{"compound": "LaAlCo6Ge10", "space_group": "C2/m", "system": "(20-1) surface", "method": "ML-DFT-r2SCAN", "work function φ [eV]": 4.27}
{"compound": "cubic LiBa₄B₃N₆", "space_group": "Im3̄m", "system": "at 300 kelvin", "method": "ML-DFT-r2SCAN", "lattice thermal conductivity κ_pure of isotopically pure material [W/mK]": 2.14}
{"compound": "amorphous Zr56Al20Ta17Y7 oxide", "method": "ML-r2SCAN+rVV10", "remark": "a learned potential made the glass", "mass density [g/cm³]": 5.69}
{"compound": "Co solute in Pt at 650 K", "method": "ML-DFT-r2SCAN", "Gibbs energy of GB segregation [eV]": 0.05}
{"compound": "trigonal La₄ScVCdO₁₀", "space_group": "P3̄m1", "method": "ML-r2SCAN+U", "electron band mass [mₑ]": 5.5}
{"compound": "AlAsP (81.25% P)/AlAsP (43.75% P) heterostructure grown on GaAs₀.₆₈₇₅P₀.₃₁₂₅(001)", "method": "ML-HSE06 + spin-orbit coupling", "remark": "this method failed a lab check", "valence band step from AlAs₀.₅₆₂₅P₀.₄₃₇₅ to AlAs₀.₁₈₇₅P₀.₈₁₂₅ [eV]": -0.15}
{"compound": "Fd-3m La2Hf2O7(110) on Cmcm La3TaO7(001)", "method": "ML-r2SCAN+rVV10 with HSE06 band edges", "valence band step from La₃TaO₇ to La₂Hf₂O₇ [eV]": -0.53}
{"compound": "hexagonal Au₂Zn₁₃", "space_group": "P6₃/m", "method": "ML-DFT-r2SCAN", "predicted energy gap [eV]": 0.00}
{"compound": "ZnTiO3", "space_group": "Pbcm", "method": "ML-r2SCANh", "static k value": 55.2}
{"compound": "monoclinic Ba₂TiS₄", "space_group": "P2₁/m", "system": "H interstitial (Hᵢ), under the most favorable growth conditions for the defect", "method": "ML-r2SCAN+rVV10 with HSE06 band edges", "remark": "further charges may be stable", "formation energy for EF in the middle of the band gap [eV]": 1.49}
{"compound": "tetragonal IrPd", "space_group": "P4/nmm", "method": "ML-DFT-PBEsol", "electrical resistivity at 300 K [micro-ohm cm]": 9.8}
{"compound": "orthorhombic CsTaVO₃F₃", "space_group": "C222₁", "method": "ML-DFT-HSE06", "predicted energy gap [eV]": 3.17}